LuSi in contact with β-Ga$_2$O$_3$ (-201) was studied in ML-r2SCAN meta-GGA, where its interfacial energy σ equals -4.86 J/m².
Nb$_3$Sn in contact with GaN (000-1) was studied in ML-r2SCAN meta-GGA, where its interfacial energy σ equals 0.50 J/m².